Estimated by a model fitted to DFT

Compound & Symmetry & Case & Method & Remark & Result \\
\hline
monoclinic HfO2 & P21/c & Na on Hf's site next to Nb on Hf's site & ML-hybrid DFT (HSE06) & shallow levels aren't counted & transition level above valence band (-2/-3) 4.52 eV \\
Si (silicon) & - & defect pair of a S substitutional and vanadium at an interstitial site & surrogate hybrid DFT (HSE06) & shallow levels aren't counted & transition level below conduction band (+1/0) 0.22 eV \\
GaN (gallium(III) nitride) & - & defect pair of substitutional Ta on the Ga site and Be at an interstitial site & ML-predicted hybrid DFT (HSE06) & shallow levels aren't counted & transition level above valence band (+1/0) 3.19 eV \\
GaAs (gallium(III) arsenide) & - & defect pair of substitutional Cl on the As site and substitutional O on the As site & ML-estimated hybrid DFT (HSE06) & - & binding energy (positive if they attract) (Cl_As(+1) + O_As(-1) → Cl_As–O_As(0)) 0.95 eV \\
3C-silicon carbide & - & defect pair of substitutional Bi on the C site and substitutional Hf on the Si site & ML-hybrid DFT (HSE06) & shallow levels aren't counted & transition level above valence band (+1/0) 2.09 eV \\
ZnO (zinc(II) oxide) & - & defect pair of substitutional In on the Zn site and vanadium at an interstitial site & estimated hybrid DFT (HSE06) & shallow levels aren't counted & transition level above valence band (+3/+2) 1.38 eV \\
sapphire (aluminum oxide) & - & defect pair of substitutional Y on the Al site and H at an interstitial site & ML-predicted hybrid DFT (HSE06) & - & binding energy (positive if they attract) (Y_Al(0) + H_i(+1) → Y_Al–H_i(+1)) 0.31 eV \\